{"compound": "(01-13)-oriented YCo2Si3 surface", "space_group": "#164", "method": "ML-DFT-r2SCAN", "specific surface energy [J m⁻²]": 1.62}
{"compound": "(0001)-oriented NaZr6N3S6 surface", "space_group": "#162", "method": "ML-DFT-r2SCAN", "specific surface energy [J m⁻²]": 0.26}
{"compound": "(11-23)-oriented Pd3Pt2 surface", "space_group": "#155", "method": "ML-DFT-r2SCAN", "specific surface energy [J m⁻²]": 1.66}
{"compound": "(110)-oriented Ag2SiTe3 surface", "space_group": "#9", "method": "ML-DFT-r2SCAN", "specific surface energy [J m⁻²]": 0.25}
{"compound": "(011)-oriented SrBe3Hg2S6 surface", "space_group": "#2", "method": "ML-DFT-r2SCAN", "specific surface energy [J m⁻²]": 0.36}
{"compound": "(10-12)-oriented ScZn2 surface", "space_group": "#194", "method": "ML-DFT-r2SCAN", "specific surface energy [J m⁻²]": 1.47}
{"compound": "(110)-oriented NaAlTiO4 surface", "space_group": "#26", "method": "ML-DFT-r2SCAN", "specific surface energy [J m⁻²]": 1.09}
{"compound": "(100)-oriented Ba3Al4S9 surface", "space_group": "#2", "method": "ML-DFT-r2SCAN", "specific surface energy [J m⁻²]": 0.40}